Output of a DFT surrogate:

[an ML model of the study of a defect (r²SCAN+rVV10, against HSE06's band edges)] NaH2SI [Pmma], In on the Na site (In(Na)) (remark: further charges may be stable): defect formation energy (DFE) with EF at the center of the band gap, under defect-favoring growth conditions = 2.07 eV